Output of a DFT surrogate for real and hypothetical materials (not first-principles results)

1. La₃Au₃Bi₄ in #220, Mg_La defect: ML-r²SCAN+rVV10 with HSE06 band edges (remark: further charges may be stable) (−/0) level relative to the valence band maximum 0.00 eV